Approximate values: calculated results with some random noise added.

The predicted change in the band offsets of In0.25Ga0.75N relative to GaN for the As-on-N substitutional defect at the interface of In0.25Ga0.75N on (0001)-oriented GaN (2.85×10¹⁴ cm⁻²), using approximate r²SCAN, is -0.1 eV.
In the approximate HSE description of Sc replacing Ga or In at the interface of In0.25Ga0.75As grown on GaAs(001) (1.56×10¹⁴ cm⁻²), the change in the band offsets of In0.25Ga0.75As relative to GaAs is 0.0 eV.
Within approximate r²SCAN, the change in the band offsets of Al0.25Ga0.75N relative to GaN for the P-on-N substitutional defect at the interface of Al0.25Ga0.75N on (0001)-oriented GaN (0.71×10¹⁴ cm⁻²) comes to about -0.04 eV.
Modelling In in place of Al or Ga at the interface of AlAs on GaAs(001) (0.78×10¹⁴ per cm²) with approximate r²SCAN, one finds that the change in the band offsets of AlAs relative to GaAs is 0.01 eV.
Approximate r²SCAN | C_Ge or C_Si at the Si0.5Ge0.5/Ge(001) heterointerface (1.55×10¹⁴ cm⁻²) (remark: the alloy is an ordered stand-in) | shift in band alignment of Si0.5Ge0.5 with respect to germanium | 0.01 eV
